According to ML-HSE06 + SOC, AlAs0.125Sb0.875/In0.4375Ga0.5625As0.3125Sb0.6875 on GaSb(110) (remark: this method failed a lab check) has a VBM of AlAs₀.₁₂₅Sb₀.₈₇₅ relative to In₀.₄₃₇₅Ga₀.₅₆₂₅As₀.₃₁₂₅Sb₀.₆₈₇₅ of -0.4 eV. At the ML-HSE06 + SOC level, the junction between InₓGa₁₋ₓAs (x = 0.4375) and AlₓGa₁₋ₓSb (x = 0.5625) (substrate: InP(001)) (remark: this method failed a lab check) shows a VBM of In₀.₄₃₇₅Ga₀.₅₆₂₅As relative to Al₀.₅₆₂₅Ga₀.₄₃₇₅Sb of -0.6 eV. According to ML-HSE06 + SOC, the junction between ZnTe and Hg₀.₀₆₂₅Cd₀.₇₅Mg₀.₁₈₇₅Se (substrate: InP(001)) (remark: this method failed a lab check) has a VBM of ZnTe relative to Hg₀.₀₆₂₅Cd₀.₇₅Mg₀.₁₈₇₅Se of 1.0 eV. According to ML-HSE06 + SOC, the junction between GaAs₁₋ₓSbₓ (x = 0.5) and Si₀.₁₈₇₅Ge₀.₇₁₈₇₅Sn₀.₀₉₃₇₅ (substrate: Si₀.₇₅Ge₀.₂₅(110)) (remark: this method failed a lab check) has a VBM of GaAs₀.₅Sb₀.₅ relative to Si₀.₁₈₇₅Ge₀.₇₁₈₇₅Sn₀.₀₉₃₇₅ of 0.0 eV.